Approximate values from a learned model for possibly hypothetical materials (not simulated directly).

Crystal & Symmetry & System & Functional & Remark & Result \\
\hline
(112) tetragonal ReIrAl3 surface & I41/amd, #141 & - & ML-r2SCAN & - & work function 4.60 eV \\
rhombohedral YIn(FeO3)2 & R-3, #148 & - & ML-r2SCAN & without LO-TO splitting & highest zone-center phonon 640 cm-1 \\
cubic Sm3Ag3Bi4 & I-43d, #220 & Se_Bi center & ML-HSE06 & further charges may be stable; 4f levels left out & transition level above valence band (+1/0) 0.68 eV \\
monoclinic Sr4Zr3TiO12 & Pm, #6 & - & ML-r2SCAN & - & hole mass 3.4 m_e \\
Co21La18Ni41Ta20 amorphous alloy & - & - & ML-r2SCAN & a learned potential made the glass & formation energy -0.06 eV/atom \\
interface of AlxGa1−xP (x = 0.6875) with In0.4375Al0.5625As0.25P0.75 grown on InP(110) & - & - & ML-HSE06 + SOC & this method failed a lab check & electron barrier from the first layer into the second 0.31 eV \\
B14Fe73Zr13 amorphous alloy & - & - & ML-r2SCAN & a learned potential made the glass & formation energy 0.02 eV/atom \\
orthorhombic HfNiAg & Pnma, #62 & - & ML-r2SCAN & - & mean linear thermal expansion at 300 K 11.3 ppm/K \\
a-Zr0.49Al0.3Hf0.21O1.85 & - & - & ML-r2SCAN & a learned potential made the glass & static dielectric constant 18.5 \\
orthorhombic SrCa2Se3 & Immm, #71 & - & ML-r2SCAN+rVV10 & - & electron effective mass 0.40 m_e \\
film of crystalline PdCo on a-ZrO2 & - & - & ML-r2SCAN & a learned potential made the glass; this method failed a lab check & effective work function 4.71 eV \\
trigonal SrMg2As2 & P-3m1, #164 & Cu_Sr center & ML-r2SCAN with HSE06 band edges & further charges may be stable & transition level above valence band (0/-1) 0.30 eV \\